Output of a DFT surrogate for materials that may not exist

ML-r2SCAN predicts that the hafnium vanadium oxide HfV3O6 (Cmm2) has a mean linear thermal expansion at 300 K of 5.8 ppm/K.